Approximate values from a learned model for materials that may not exist (not first-principles results).

formula, space group, system, method, result
MnRh2Fe5, I4/mmm, -, ML-r2SCAN meta-GGA, Fermi-level spin polarization -61 %
TiMgO3, R3c, F-for-O substitution, "ML-r²SCAN, against HSE06's band edges", ionisation energy of the defect's deepest level with respect to the closer band edge 1.01 eV
Hf2MgSc9O12, P4/mmm, -, ML-r2SCAN meta-GGA, cell volume per atom 11.5 Å³ per atom
Se2Rh4CoB4(111) slab, Fmmm, -, ML-r2SCAN meta-GGA, scalar surface stress ½ Tr f (positive if tensile) 1.19 N/m